Ba0.5Sr0.5TiO3–LaScO3 heterointerface, pseudomorphic on BaTiO3(001)
functional: an ML model of a dielectric-dependent hybrid+SOC
remark: this method failed a lab check
hole barrier from Ba0.5Sr0.5TiO3 into LaScO3: 0.3 eV

Li3PO4 (Pmn21), europium atom occupying a lithium lattice site (Eu(Li)), in the growth regime where the defect forms most readily
functional: ML-r2SCAN with HSE06 band edges
remark: further charges may be stable
formation energy for EF in the middle of the band gap: 1.9 eV

LaBiO3 (lanthanum bismuth oxide) (Pnma), oxygen-site vacancy (V(O))
functional: ML-r2SCAN with HSE06 band edges
remark: further charges may be stable
(+/0) defect level above the top of the valence band: 2.1 eV

Ga–As–S glass (24 at.% Ga, 8 at.% As and 68 at.% S)
functional: an ML model of a learned potential
mass density (ρ): 2.9 g cm⁻³

CsHS2O7 (P-1)
functional: ML-r²SCAN
estimated band gap Eg: 6.4 eV

Mg2W3O8 (P63mc), (11-23) surface, from the bulk band edges
functional: ML-HSE
ionisation energy: 6.1 eV

a-HfO2–LaSn interface, with 7 interfacial O atoms per nm²
functional: ML-r²SCAN
remark: a learned potential made the glass; this method failed a lab check
effective gate work function φm,eff: 3.6 eV

K6BeAl2Bi2O10 (P4/nmm)
functional: ML-HSE
estimated band gap Eg: 3.1 eV

SrIn2P2 (strontium indium phosphide) (C2/m)
functional: ML-r²SCAN
optical dielectric constant calculated with r2SCAN: 11

Ca-Y-Pd-Sn compound CaYPd4Sn2 (P-6m2)
functional: ML-r²SCAN
estimated band gap Eg: 0.0 eV

moëloite (Pb6Sb6S17)
functional: ML-r2SCAN+D4
bulk modulus B: 29 GPa

Fe-Co-Ni-Pd compound Fe3Co4NiPd16 (P-6m2)
functional: ML-r²SCAN
shear elastic modulus: 64 GPa